Q: What does ML-r2SCAN give for BaSn(AsO4)2 (P-3)?
A: The CBM effective mass is 0.5 m₀.

Task: estimate the ML-r2SCAN+rVV10 result for Ca3Ga2As2S2 (R-3m).
Answer: CBM effective mass 0.3 m₀

Task: estimate the ML-r2SCAN result for Be5P8 (C2/m).
Answer: CBM effective mass 0.4 m₀

Task: estimate the ML-r2SCAN result for CH3O4PZn (R-3).
Answer: CBM effective mass 0.7 m₀

Q: What does ML-r2SCAN give for FrAgGeF6 (P312)?
A: The CBM effective mass is 0.6 m₀.

Q: What does ML-r2SCAN+U give for PbScO(BO3) (P21/c)?
A: The CBM effective mass is 1.2 m₀.

Q: What does ML-r2SCAN+U give for Na2Sc4TiNiO10 (C2/c)?
A: The CBM effective mass is 6 m₀.

Task: estimate the ML-r2SCAN+rVV10 result for Rb3Ti3Sb7O25 (P63).
Answer: CBM effective mass 1.0 m₀

Q: What does ML-r2SCAN give for Ca3GeTe4 (R-3m)?
A: The CBM effective mass is 0.3 m₀.

Task: estimate the ML-r2SCAN+rVV10 result for ZrMo3SI2Br4 (R-3).
Answer: CBM effective mass 3 m₀

Task: estimate the ML-r2SCAN+U result for Co3Mn4O14 (C2).
Answer: CBM effective mass 7 m₀

Task: estimate the ML-r2SCAN+U result for Lu9Ti7O24 (I-42m).
Answer: CBM effective mass 4 m₀